At the ML-r2SCAN level, Ca8Y3CoGeIr2 (space group R3m) shows a shear modulus of 15.7 GPa.